Task: estimate the ML-r2SCAN+rVV10 with HSE06 band edges result for the Ni(111)/1L-WSi2N4 contact (remark: this method failed a lab check).
Answer: n-type barrier height 0.8 eV

Q: What does ML-r²SCAN give for triclinic Ba14Sr7H36Cl6 (110) in P-1?
A: The specific surface energy is 0.4 J/m^2.